Output of a DFT surrogate for known or invented materials

## Mg<sub>6</sub>Pb<sub>2</sub>Al (Immm)
ML-r2SCAN results
K<sub>0</sub>: 41.3 GPa

## HgCd<sub>3</sub>As<sub>2</sub>Br<sub>2</sub> (Pmma)
ML-r2SCAN+rVV10 results
predicted band gap: 1.31 eV